Q: What does ML-r²SCAN with HSE06 band edges give for a film of La2Ni3 on ZnTe(001) (remark: this method failed a lab check)?
A: The electron Schottky barrier is 0.55 eV.

Task: estimate the ML-r²SCAN with HSE06 band edges result for a film of HfAl3 on α-Ga2O3(0001) (remark: this method failed a lab check).
Answer: electron Schottky barrier -0.06 eV

Task: estimate the ML-r²SCAN with HSE06 band edges result for a film of MgB2 on GaN(000-1) (remark: this method failed a lab check).
Answer: electron Schottky barrier 0.09 eV

Task: estimate the ML-r²SCAN with HSE06 band edges result for a film of InP3 on Ge(001) (remark: this method failed a lab check).
Answer: electron Schottky barrier 0.44 eV

Task: estimate the ML-r²SCAN with HSE06 band edges result for a film of HfNi2Si2 on AlGaN2(000-1) (remark: this method failed a lab check).
Answer: electron Schottky barrier 1.05 eV

Q: What does ML-r²SCAN with HSE06 band edges give for a film of YCu2 on ZnO(0001) (remark: this method failed a lab check)?
A: The electron Schottky barrier is -0.55 eV.

Q: What does ML-r²SCAN with HSE06 band edges give for a film of HfN on BeTe(001) (remark: this method failed a lab check)?
A: The electron Schottky barrier is 1.88 eV.

Task: estimate the ML-r²SCAN with HSE06 band edges result for PtGa2 on O-terminated diamond(111) (remark: this method failed a lab check).
Answer: electron Schottky barrier 4.33 eV

Q: What does ML-r²SCAN with HSE06 band edges give for a film of MgB2 on SiGe(001) (remark: this method failed a lab check)?
A: The electron Schottky barrier is 0.56 eV.

Q: What does ML-r²SCAN with HSE06 band edges give for NbC on β-Ga2O3(100) (remark: this method failed a lab check)?
A: The electron Schottky barrier is 0.11 eV.

Task: estimate the ML-r²SCAN with HSE06 band edges result for YC2 on N-terminated diamond(001) (remark: this method failed a lab check).
Answer: electron Schottky barrier 3.35 eV

Q: What does ML-r²SCAN with HSE06 band edges give for a film of Be2Fe on Si(110) (remark: this method failed a lab check)?
A: The electron Schottky barrier is 0.42 eV.

Q: What does ML-r²SCAN with HSE06 band edges give for a film of Pd3P on Si(111) (remark: this method failed a lab check)?
A: The electron Schottky barrier is 0.59 eV.

Q: What does ML-r²SCAN with HSE06 band edges give for a film of Ta2C on Ga2AsSb(001) (remark: this method failed a lab check)?
A: The electron Schottky barrier is 0.05 eV.

Q: What does ML-r²SCAN with HSE06 band edges give for a film of LaCu2 on ZnS(001) (remark: this method failed a lab check)?
A: The electron Schottky barrier is 0.75 eV.

Task: estimate the ML-r²SCAN with HSE06 band edges result for a film of MgAu on H-terminated diamond(110) (remark: this method failed a lab check).
Answer: electron Schottky barrier 4.86 eV